In4Pb3O12 in P-1, No. 2
functional: ML-HSE06
electronic permittivity: 5.11